Surrogate-model predictions for materials that may not exist (not calculations):

bismuth selenide monolayer/cobalt(10-10) by ML-r²SCAN+rVV10 → unrelaxed work of adhesion 3.24 J/m2
zirconium nitride chloride monolayer/graphite by ML-r²SCAN+rVV10 → unrelaxed work of adhesion 0.29 J/m2
zirconium diselenide monolayer/iridium ditelluride by ML-r²SCAN+rVV10 → unrelaxed work of adhesion 0.30 J/m2
molybdenum diselenide monolayer/Ta2Se by ML-r²SCAN+rVV10 → unrelaxed work of adhesion 0.35 J/m2